Neither calculated nor measured, every value below is a machine-learned model's estimate of what the named method would find. Some random noise has been added.

When an interstitial N atom at the interface of SiGe(001) with an overlayer of Tl (remark: an idealized interface) is treated with ML-predicted r2SCAN, the segregation energy per dopant atom is -1.5 eV.
The ML-predicted r2SCAN result for the impurity-modified work of separation of TaB(101) (CrB structure) coated with Al(111), with 8.5 F atoms per square nanometre at the boundary (remark: not checked against measurements) is 2.0 J/m².
The short answer is that the ML-predicted HSE06 pair dissociation energy (energy needed to split the neutral pair into isolated neutral defects) for a substitutional W atom and Fe substituting for Ge side by side in germanium is 1.64 eV.
In ML-predicted HSE06, the neutral binding energy (referenced to the two isolated neutral defects, positive if pairing is favoured) associated with the vanadium interstitial trapped at a vacant In site in In0.5Ga0.5As, with In and Ga in alternate (001) planes (the real alloy is mostly random) is about 3.8 eV.
We report the ML-predicted r2SCAN best-site segregation energy for the ScNi2Ga/Si(110) heterointerface hosting Te on the Si sublattice (remark: an idealized interface) as -1.6 eV.
We consider lithium niobate-type LiTaO3(11-20) covered first with Si at 1/4 monolayer coverage and then with Sn(100) (remark: not checked against measurements), for which the ML-predicted r2SCAN work of separation after relaxation is about 0.4 J/m2.
For a system consisting of TiN(110) (rock salt structure) covered first with H at a dose of 9.9e14 cm^-2 and then with Ag(111) (remark: not checked against measurements), the ML-predicted r2SCAN film-substrate work of separation (including relaxation, with the impurity remaining on the surface where it is more stable) is about 0.7 J/m2.
When the first-neighbour pair formed by the Au_Ge substitutional defect and N at a site normally held by Si in SiGe, ordered as zinc blende (the real alloy is random) (remark: all defects neutral) is treated with ML-predicted HSE06, the defect-defect binding energy is 1.62 eV.
Next is the Ta2Co/Si(111) interface with the Au interstitial (remark: an idealized interface), where ML-predicted r2SCAN puts the segregation energy (minimum dopant energy over interface sites minus its energy within the semiconductor) at -3.0 eV.
Note on the Pd-on-Ge substitution and the Pd_Ge substitutional defect side by side in SiGe: pair binding energy (neutral charge states, negative if unbound) with ML-predicted HSE06 is 0.4 eV.
Entry for the Sn_Si substitutional defect at the junction of Ir and Si(001) (remark: an idealized interface): ML-predicted r2SCAN bulk-to-interface transfer energy (dopant energy at the best interface site minus that in the semiconductor) = -0.82 eV.
In the ML-predicted r2SCAN+rVV10 description of the interface between Cr(110) and rhombohedral oxyfluoride-type YOF(0001) containing B at an areal density of 9.1 nm^-2 (remark: this method failed a lab check: a work of adhesion's change between two substrates), the relaxed separation energy per unit area is 0.42 J/m².
Method: ML-predicted r2SCAN; property: energy of segregation (dopant at the optimal interface site minus dopant in the semiconductor); structure: the Mo_i defect at the buried interface of TiGe2-covered Si(111) (remark: an idealized interface); value: -1.4 eV.
With exchange and correlation described by ML-predicted r2SCAN, the work of separation for an overlayer of W(110) on orthorhombic perovskite-type LaScO3(100) with 8.7e14 C atoms per square centimetre at the buried interface (remark: not checked against measurements) is about 0.82 J/m2.
Entry for the 1NN complex of a single Ti interstitial with substitutional C on the As site in zinc-blende AlAs: ML-predicted HSE06 pair binding energy (neutral charge states, negative if unbound) = 2.2 eV.
The defect binding energy (pair and separate parts all uncharged, positive means bound) for the F_i defect and Pd at an interstitial site on neighbouring sites in 4H-SiC, according to ML-predicted HSE06, is 3.13 eV.
